None of the values below was calculated or measured; each is a machine-learned estimate of what the named method would yield. Some random noise has been added.

The relaxed separation energy per unit area for Fe(110) in contact with NiGe(210) (MnP structure) across an interface containing 1.2e15 O atoms per square centimetre (remark: not checked against measurements), according to ML-predicted r2SCAN, is about 1.0 J/m².
The predicted work of separation for Nb(110) deposited over a sheet density of 1.2e15 B atoms per cm² on lithium niobate-type LiTaO3(10-10) (remark: this method failed a lab check: a work of adhesion's change between two substrates), using ML-predicted r2SCAN+rVV10, is about 1.5 J/m2.
The entry for Ir(111) on scheelite-type CaWO4(001) with Cl at 0.62 monolayer coverage between them (remark: not checked against measurements) records the ML-predicted r2SCAN relaxed film-substrate work of separation as 0.1 J/m2.
Note on a film of RuAl(110) on B-ended aluminium diboride-type ZrB2(0001) with 3.1e14 C atoms per square centimetre at the interface (remark: this method has passed no lab check, and failed one on pairs that react): relaxed separation work (lower of the values for leaving the impurity on the film or on the substrate) with ML-predicted r2SCAN+rVV10 is 4.0 J/m2.
Within ML-predicted r2SCAN, the relaxed work of adhesion for Al3Sc(111)/rock salt-type ZrC(001) with 6.8e14 F atoms per square centimetre between film and substrate (remark: not checked against measurements) comes to about 1.0 J/m2.
For the relaxed separation work (lower of the values for leaving the impurity on the film or on the substrate) for the interface between Ir(111) and tetragonal zirconia-type HfO2(101) containing Cl at a coverage of 0.43 ML (remark: this method failed a lab check: a work of adhesion's change between two substrates), the ML-predicted r2SCAN+rVV10 value is 0.7 J/m².
The ML-predicted r2SCAN value of the relaxed work of separation for Ag(111) on pseudobrookite-type Ta3N5(011) with 1.2e15 atoms/cm² of B between them (remark: not checked against measurements) is 1.1 J/m2.
Method: ML-predicted r2SCAN; property: relaxed adhesion energy (work per area to split the interface, minimized over which surface keeps the impurity); structure: the Zn(0001)/AlF3(01-12) (rhombohedral trifluoride structure) boundary decorated with 10.4 atoms/nm² of Mn (remark: not checked against measurements); value: about 0.3 J/m².
The short answer is that the ML-predicted r2SCAN relaxed adhesion energy (work per area to split the interface, minimized over which surface keeps the impurity) for the Cu(111)/LiF(110) (rock salt structure) interface with an amount of H equivalent to 0.60 ML (remark: not checked against measurements) is 0.1 J/m².
ML-predicted r2SCAN work of separation (relaxed, with the impurity staying on whichever surface gives the lower energy) for AgMg(110)/MoB2(10-14) (rhombohedral MoB2 structure) with 12.8 N atoms per square nanometre between film and substrate (remark: not checked against measurements): 2.38 J/m².
The entry for the Cu(111)/TiSi-ended Ti5Si3(0001) (Mn5Si3 structure) interface after the addition of Cl impurities at 6.3e14 cm⁻² (remark: not checked against measurements) records the ML-predicted r2SCAN work of separation (relaxed, with the impurity staying on whichever surface gives the lower energy) as 0.27 J/m2.
Result for Au(111)/VSi2(0001) (C40 structure) with 3.8e14 atoms/cm² of Cr between film and substrate (remark: not checked against measurements), ML-predicted r2SCAN level, relaxed work of separation (impurity left on the energetically preferred surface): 2.40 J/m².
The relaxed work of adhesion for Pb(001) on Pd2Si(10-11) (Fe2P structure) with an amount of Ti equivalent to 0.43 ML where the two meet (remark: not checked against measurements), according to ML-predicted r2SCAN, is 1.49 J/m2.
With ML-predicted r2SCAN+rVV10, the work of separation (relaxed, with the impurity staying on whichever surface gives the lower energy) for a film of Ag(001) on BeAl2O4(100) (olivine structure) with a sheet density of 1.0e15 S atoms per cm² at the interface (remark: this method failed a lab check: a work of adhesion's change between two substrates) is 0.86 J/m2.
The short answer is that the ML-predicted r2SCAN+rVV10 relaxed work of separation (cost per unit area of detaching the film, with the impurity on the more favourable face) for the Pt(111)/WO3(010) (monoclinic tungsten trioxide structure) stack with 5.4e14 Ti atoms per square centimetre between the layers (remark: this method failed a lab check: a work of adhesion's change between two substrates) is about 1.8 J/m².
ML-predicted r2SCAN+rVV10 | a layer of Ta(110) on a substrate of rock salt-type HfC(001) with 7.5 N atoms per square nanometre sandwiched between them (remark: this method has passed no lab check, and failed one on pairs that react) | film-substrate work of separation (including relaxation, with the impurity remaining on the surface where it is more stable) | 2.3 J/m²
The short answer is that the ML-predicted r2SCAN+rVV10 relaxed adhesion energy (work per area to split the interface, minimized over which surface keeps the impurity) for Ta-ended CuAl2-type Ta2B(001) covered first with a sheet density of 1.3e15 Cr atoms per cm² and then with Ag(001) (remark: this method has passed no lab check, and failed one on pairs that react) is 3.4 J/m2.
In the ML-predicted r2SCAN description of Co(0001) bonded to PdCoO2(01-12) (delafossite structure) with C at a dose of 4.4e14 cm^-2 in between (remark: not checked against measurements), the relaxed work of separation is 2.3 J/m².
